ML-r2SCAN predicts that Al3SiCN3 (Pm) (remark: without LO-TO splitting) has a highest zone-center phonon of 863 cm⁻¹.

ML-r2SCAN predicts that MgNaO4P (I-43m, No. 217) (remark: without LO-TO splitting) has a highest zone-center phonon of 1121 cm⁻¹.

ML-r2SCAN predicts that Al2F2O4Ti (Pnma, No. 62) (remark: without LO-TO splitting) has a highest zone-center phonon of 878 cm⁻¹.

ML-r2SCAN predicts that ZnC6O3NH14Cl (P-1, No. 2) (remark: without LO-TO splitting) has a highest zone-center phonon of 3276 cm⁻¹.